Properties predicted by machine learning for known or invented materials (not calculations)

Calculations on a neutral N vacancy in LiCu3N in Pm-3m (N-rich) with ML-r2SCAN+rVV10 yield a defect formation energy of 0.93 eV.
With ML-DFT (r2SCAN), we obtain for the (111) surface of CrNi7 in Fm-3m a work function Φ of 4.94 eV.
Calculations on the trigonal Zr5Te6 (11-20)/cubic AlP (110) contact with ML-r2SCAN+rVV10 with HSE06 band edges (remark: this method failed a lab check) yield an electron injection barrier of 0.53 eV.
With ML-DFT (r2SCAN), we obtain for amorphous silicon magnesium oxide (Mg/(Si+Mg) = 0.45) (remark: a learned potential made the glass) a predicted E_gap (incl. tail states) of 4.30 eV.
With ML-r2SCAN with HSE06's shift, we obtain for a-SiZrON (36.2 at.% Si, 3.1 at.% Zr, 24.9 at.% O and 35.8 at.% N) (remark: a learned potential made the glass; this method failed a lab check) a predicted Tauc-plot optical bandgap of 3.82 eV.
With ML-DFT (r2SCAN), we obtain for BaAc3In8Fe9Rh4 in No. 164 a predicted band gap of 0.00 eV.
Calculations on CaFe2O6 in I4mm with ML-GW (G₀W₀@r2SCAN) yield a predicted band gap of 0.92 eV.
Calculations on a nickel dopant on a rubidium site in CsRb6Al6Ga9Pt2 in No. 1 with ML-hybrid DFT (HSE06) (remark: further charges may be stable) yield a charge-state transition level (0/1-) referenced to the VBM of 0.35 eV.